Tm6Mg8Nb4Ni9C9 (C2/c, #15) by ML-r2SCAN => Drude plasma energy ħΩ_p 1.8 eV
Mg2P2Se6 (R-3), N on Se's site by ML-r²SCAN+rVV10 with HSE06 band edges (remark: further charges may be stable) => trap level Et − Ev (0/-) 0.5 eV
Y2NiBC2 (P4/nmm) by ML-r2SCAN => bulk resistivity at room temperature 29 μΩ cm
amorphous Si78B22 oxynitride with 23% N by ML-r2SCAN (remark: a learned potential made the glass) => static relative permittivity εr 4.4
junction between In0.3125Ga0.6875As0.25P0.75 and Si0.0625Ge0.875Sn0.0625, strained to Si (001) by ML-HSE06 + SOC (remark: this method failed a lab check) => valence band offset (In0.3125Ga0.6875As0.25P0.75 relative to Si0.0625Ge0.875Sn0.0625) -1.0 eV
glassy Hf–Ge (70 at.% Hf and 30 at.% Ge) by ML-r²SCAN with HSE06's shift (remark: a learned potential made the glass; this method failed a lab check) => estimated Tauc band gap 2.7 eV
BaSi(PO4)2 (C2/m, #12), niobium on the silicon site (Nb_Si) by ML-HSE06 (remark: further charges may be stable) => trap level Et − Ev (0/-) 5.1 eV
Y2MnPt7P3 (I-4m2, #119) by ML-r2SCAN => estimated Eg 0.0 eV
Zn5O4S (Imm2, #44), iron on the zinc site (Fe_Zn) by ML-r²SCAN+rVV10 with HSE06 band edges (remark: further charges may be stable) => trap level Et − Ev (0/-) 3.1 eV
(10-14) PbHfN2 surface (R-3m, #166), from the bulk band edges by ML-r2SCAN => ionization potential (IP) 3.8 eV
MgTa3Fe4 (R32, #155) by ML-r2SCAN => Drude plasma energy ħΩ_p 2.5 eV
GaSb(100) with a TaGe2 overlayer by ML-r2SCAN => interface energy 1.2 J/m2
Co2BSi (Fm-3m, #225) by ML-r²SCAN, quasi-harmonic to first order => mean linear thermal expansion coefficient at room temperature from r2SCAN 10 ×10⁻⁶ K⁻¹
(311) ScTa5Ru6 surface (Cmmm, #65) by ML-r2SCAN => DFT-r2SCAN OH adsorption energy -2.1 eV
amorphous Si67Sc27La6 oxynitride with 65% N by ML-r²SCAN+rVV10 (remark: a learned potential made the glass) => energy of formation from the elements -2.0 eV/atom
Ho3Ti2Ga6Ni11Pt3 (Pc, #7) by ML-r2SCAN => shear modulus 58 GPa
Ca7MgMo8O32 (I-4, #82), native magnesium interstitial (Mg_i) by ML-r²SCAN with HSE06 band edges (remark: further charges may be stable) => trap level Et − Ev (+/0) 4.1 eV
Ge0.38Sb0.36S0.26 glass by ML-r²SCAN+rVV10 (remark: a learned potential made the glass) => mass density 4.9 g/cm³
BP(001) with an YNi overlayer by ML-r2SCAN => interface energy -0.3 J/m2
Y2S3 (Pnma), (101) surface by ML-r2SCAN => E_surf 0.7 J/m2
Ba2InSbSe5 (Cmc21, #36) by ML-r²SCAN+rVV10 => valence-band hole effective mass 0.7 m_0
Zr4N3Br2 (P-3m1, #164) by ML-r²SCAN+D4 => ΔHf -1.8 eV/atom
(013) Ta2Sb2Rh5 surface (Immm, #71) by ML-r2SCAN => E_vac − EF 4.5 eV
La0.76B0.24O1.5 glass by ML-r²SCAN+rVV10 (remark: a learned potential made the glass) => Young's modulus E 76 GPa